* PtPd₃Ag₃NiY₄ (P2, #3): ML-r2SCAN reflectivity at 550 nm 49.5 %
* Ni₄MoV (C2/m, #12): ML-r2SCAN reflectivity at 550 nm 63.4 %
* Ti₂BiO₂ (I4/mmm, #139): ML-r2SCAN reflectivity at 550 nm 43.7 %
* Zn₈Ir₄Mg (I4/mmm, #139): ML-r2SCAN reflectivity at 550 nm 42.6 %
* SnGaTi₄ (C2/m, #12): ML-r2SCAN reflectivity at 550 nm 52.8 %
* La8YCu7O24 (Pm-3m): ML-r²SCAN+U reflectivity at 550 nm 19.8 %
* Ca2Ni4In3Sn (P-4m2): ML-r2SCAN reflectivity at 550 nm 57.1 %
* Lu₄GeAs₃Pt₅Se₄ (P-3m1, #164): ML-r2SCAN reflectivity at 550 nm 38.1 %
* Ba₆P₂NSe (P2₁/c, #14): ML-r²SCAN+rVV10 reflectivity at 550 nm 27.8 %
* RhCu₅ (R32, #155): ML-r2SCAN reflectivity at 550 nm 65.8 %
* Cu₂Hf₁₃Y₃Ba₃ (P-3m1, #164): ML-r2SCAN reflectivity at 550 nm 53.4 %
* Ga₃Ti₉Mg₆Sr₂C₃ (P-62m, #189): ML-r2SCAN reflectivity at 550 nm 51.5 %
* Y₆C₂Se₃Pt (C2/m, #12): ML-r2SCAN reflectivity at 550 nm 31.9 %
* LaCu12Ag2Pd3 (I-42d): ML-r2SCAN reflectivity at 550 nm 58.5 %
* In₂Cu₄VTi (R3m, #160): ML-r2SCAN reflectivity at 550 nm 49.2 %
* Ir₃ScTi₈ (P4/mmm, #123): ML-r2SCAN reflectivity at 550 nm 58.1 %